# Predictions of a model fitted to DFT (not calculations)

With ML-r2SCAN+rVV10, we obtain for In(101) on Pt-ended PtCoO2(0001) (delafossite structure) (remark: this method failed a lab check) an ideal work of separation (W_sep) of 4.1 J m-2.
Calculations on La2FrO4 in P321, No. 150 with ML-DFT (r2SCAN) yield a bulk modulus B0 of 67 GPa.